Surrogate-model predictions

Pnma Nb2C(011) on P-421c Pd4Se(100) / surrogate r2SCAN+rVV10 / work of separation 4.16 J m-2